Output of a DFT surrogate for materials that may not exist

ML-r²SCAN run on W3Re on amorphous HfO2 (remark: a learned potential made the glass; this method failed a lab check) finished: effective gate work function φ_m,eff = 3.90 eV
ML-r²SCAN run on W3Al in contact with a-HfO2 (remark: a learned potential made the glass; this method failed a lab check) finished: effective gate work function φ_m,eff = 3.71 eV